compound  space group  case  theory  remark  result
Ag₂In₆Ga₂As₇S₃  C2  -  ML-DFT (r2SCAN)  -  shear modulus 19.8 GPa
SrCa₃Y₃NbAg₄  P3m1  -  ML-DFT (r2SCAN)  -  formation energy -0.09 eV/atom
Fe3S2Cl5  Imm2  -  ML-r²SCAN+U+rVV10  -  formation energy -0.77 eV/atom
fcc gold  -  isolated Mg solute atom  ML-DFT (r2SCAN)  -  heat of solution from its element -1.63 eV
amorphous Si18Ge15Te67  -  -  ML-r²SCAN+D3  a learned potential made the glass  formation energy 0.05 eV/atom
LaOsIrO₆  P312  -  ML-hybrid DFT (HSE06)  -  electronic permittivity 6.72
AuSbAs₂  C2/m  -  ML-DFT (r2SCAN)  -  bulk modulus 70 GPa
MgTa6Co10Re3Ir2  I4/mmm  -  ML-DFT (r2SCAN)  -  shear modulus 107 GPa
Cl impurity in Al at T = 400 K  -  -  ML-DFT (r2SCAN)  -  free energy of segregation to grain boundaries -1.40 eV
Ag₂NiF₄  Pbam  -  ML-DFT (r2SCAN)  -  hole mass 4.8 m_e
Rb₃KRu₂O₈  P-3m1  V_Rb migration, ion charge: 2, path: the easiest  ML-r²SCAN on a learned potential's paths  -  migration barrier 0.57 eV
SrGa₂Te₂S₂  Fddd  -  ML-hybrid DFT (HSE06)  -  predicted band gap 2.26 eV
FeSn contact on ZnO (10-10)  -  -  ML-r²SCAN with HSE06 band edges  this method failed a lab check  electron barrier -0.01 eV
Ca₂Al₂O₅ (110) covered by MoP (10-10)  -  -  ML-r²SCAN+rVV10  this method failed a lab check  work of separation 0.98 J/m²
SnWO₄ (010)/BaZrO₃ (100) interface  -  -  ML-r²SCAN+rVV10 with HSE06 band edges  -  valence offset (film less substrate) 1.26 eV
Al₀.₈₁₂₅Ga₀.₁₈₇₅As₀.₈₇₅P₀.₁₂₅/AlAsP (P fraction 0.4375) interface, coherently strained to (110)-oriented AlP  -  -  ML-HSE06 + SOC  this method failed a lab check  electron barrier from the first layer into the second -0.09 eV
ordered Sn₀.₅Ge₀.₅O₂  I4₁md  Mg_Ge defect  ML-r²SCAN with HSE06 band edges  further charges may be stable  transition level above valence band (0/-1) 0.74 eV
Y₈In₄Ga₈As₂O₃₃  C2/m  -  ML-r²SCAN+rVV10  -  predicted band gap 2.24 eV
LaTi₄In₃  P4/mmm  -  ML-DFT (r2SCAN)  -  plasma frequency 1.91 eV
In0.1875Al0.8125As0.4375P0.5625/In0.375Al0.625As0.6875Sb0.3125 on Si0.6875Ge0.3125(001)  -  -  ML-HSE06 + SOC  this method failed a lab check  hole barrier from the first layer into the second -1.07 eV
ScCuAuAl  F-43m  -  ML-DFT (r2SCAN)  -  predicted band gap 0.00 eV
SrLa₂NiTe₅  Cm  V_La defect, in the growth that favours it most  ML-r²SCAN with HSE06 band edges  further charges may be stable  formation energy with Fermi level in mid gap 1.50 eV
Fe₈Co₂Zn  Cm  -  ML-DFT (r2SCAN)  -  predicted band gap 0.00 eV
Nb (110)/baryte-type BaSO₄ (001)  -  -  ML-r²SCAN+rVV10 with HSE06 band edges  -  electron barrier 2.93 eV